Estimates, from a fitted model

Columns: ML-estimated mean atomic volume [Å^3]; ML-estimated coefficient of thermal conductivity [W/m·K]; ML-estimated shear modulus [GPa]; ML-estimated characteristic Debye temperature [K]; ML-estimated formation enthalpy [eV per atom]
NaPr2Sb3O11 is 12.95, 2.4, 72, 460, -2.40
Tl2Te4O11 is 14.41, 1.8, 38.7, 270, -1.10
Te2S7Mo3Cl10 is 25.8, 1.1, 8.8, 180, -0.68
Sn0.94Ce0.06O2 is 12.03, 43, 94, 530, -2.08
Sn2W2Se6 is 23.8, 1.6, 22.6, 180, -0.45
KTl2FeF6 is 17.44, 1.1, 14.8, 210, -2.39
Er2NiB2Rh5 is 13.78, 16, 83, 340, -0.75
CrH16C6S2Y4Cl2 is 11.46, 2.0, 22.1, 390, -0.67
RbPtPb3O6 is 17.16, 1.2, 24.0, 200, -1.13
Ba2CrClO2 is 20.9, 1.6, 29.2, 260, -2.60
SrGe2Al2O8 is 14.34, 2.7, 35.5, 430, -2.81
Gd3Al3NiFe2 (P-62m) is 18.90, 10, 44.6, 310, -0.41
Au3Se is 19.88, 9, 15.8, 130, 0.08
WBr6NO4 is 24.6, 1.0, 6.5, 130, -0.53
Hf3WB7 (No. 63) is 9.89, 39, 220, 620, -0.86
C2CuF6O6Se2 is 13.45, 1.8, 12.3, 250, -1.37